crystal  space group  method  remark  result
RaZr2Bi2Ru2CO15  R3  ML-r2SCAN  -  modulus of rigidity 44 GPa
(001) Mn5Y2P surface  I4/mcm  an ML model of the study of adsorption in HSE06 (starting from r2SCAN's structures)  -  E_ads(N) from HSE06 -2.4 eV
ScRu on ZnO(10-10)  -  ML-r2SCAN with HSE06 band edges  this method failed a lab check  electron injection barrier -0.3 eV
Ta8V2Cr6FeRe3  I4/mmm  ML-PBEsol  -  bulk modulus B 259 GPa
AlGaSb (12.5% Al)/AlAsSb (50% Sb) heterojunction on InP(001)  -  ML-HSE06 + spin-orbit coupling  this method failed a lab check  VBO (Al0.125Ga0.875Sb − AlAs0.5Sb0.5) 0.9 eV
RhNb9Se20  P-1  ML-r2SCAN+rVV10  -  estimated energy gap 0.0 eV
amorphous Ta65Ti35 oxide  -  ML-r2SCAN  a learned potential made the glass  total dielectric constant (electronic + ionic) 22
N12Br20O4  P2_1  ML-r2SCAN+rVV10  -  ΔE_f 0.2 eV per atom